These calculated values have been blurred a little, so none is exact

approximate HSE06 run on 4H-SiC, nearest-neighbour configuration of substitutional S on the C site and the N-on-C substitution (remark: at or just beyond a band edge in HSE06) finished: CBM-referenced depth of ε(0/-1) = -0.22 eV
approximate HSE06 run on monoclinic ZrO2, nitrogen at an oxygen site beside calcium on the zirconium site (remark: Ca_Zr–N_O(-1) has rearranged away from the named sites; the host may rearrange around Ca_Zr–N_O(-1)) finished: E_C − ε(-1/-3) = 2.54 eV